Estimates for ideal, clean interfaces

Crystal & Method & Work of interfacial separation [J/m2] \\
\hline
orthorhombic P (010)/tetragonal AlGaAs$_2$ (100) [zincblende (110)] junction & ML-predicted r2SCAN+rVV10 & 0.24 \\